This document contains no calculations or measurements, only machine-learned estimates of what each named method would give. Some random noise has been added.

Note on a single Be atom replacing Al and S substituting for As side by side in AlAs (remark: all defects neutral): binding energy with ML-predicted HSE06 is 2.33 eV.
We consider Ir(111) bonded to B-type pentoxide-type Nb2O5(110) with an amount of H equivalent to 2/3 ML in between (remark: this method failed a lab check: a work of adhesion's change between two substrates), for which the ML-predicted r2SCAN+rVV10 interfacial work of separation (both surfaces relaxed, impurity retained by the one that binds it more strongly) is 0.9 J/m2.
The value we adopt for the ML-predicted r2SCAN segregation energy (minimum dopant energy over interface sites minus its energy within the semiconductor) of Se on a host lattice site sitting between the Mo3Ge (A15) film and the Ge(111) surface (remark: an idealized interface) is about -3.42 eV.
As for the nearest-neighbour configuration of Nb on a host lattice site and an interstitial F atom in Ge, the pairing energy (isolated neutral defects minus neutral pair, positive if bound) with ML-predicted HSE06 comes out at about 2.2 eV.
In the ML-predicted r2SCAN+rVV10 description of the Ag(001)/TiC(001) (rock salt structure) interface after the addition of 2.7e14 Cr atoms per square centimetre (remark: this method has passed no lab check, and failed one on pairs that react), the interfacial work of separation (both surfaces relaxed, impurity retained by the one that binds it more strongly) is 1.61 J/m².
For the Te_P substitutional defect next to a single Mo interstitial in zinc-blende GaP, the association energy (energy released on pairing, with all species neutral) expected from ML-predicted HSE06 is about 0.03 eV.
In ML-predicted r2SCAN, the dopant segregation energy associated with a single B atom replacing Si at the junction of CuGa2 and Si(111) (remark: an idealized interface) is about -0.3 eV.
The ML-predicted r2SCAN value of the relaxed work of separation (impurity left on the energetically preferred surface) for the TiAl(101)/HfO2(110) (polar orthorhombic hafnia structure) interface with Al at an areal density of 2.7 nm^-2 (remark: not checked against measurements) is 1.5 J/m².
As for a complex of a single Se atom replacing N and substitutional Zn on the B site at nearest-neighbour separation in BN (P63/mmc), the pairing energy (isolated neutral defects minus neutral pair, positive if bound) with ML-predicted HSE06 comes out at 6.29 eV.
The ML-predicted HSE06 functional places the binding energy (energy released when two neutral defects form a neutral pair) for Bi at a site normally held by Ce adjacent to the N interstitial in CeO2 at 2.8 eV.
Entry for a defect pair in bulk hexagonal BN with an extra Cr atom between lattice sites next to Co on the B sublattice: ML-predicted HSE06 neutral complex binding energy = 2.16 eV.
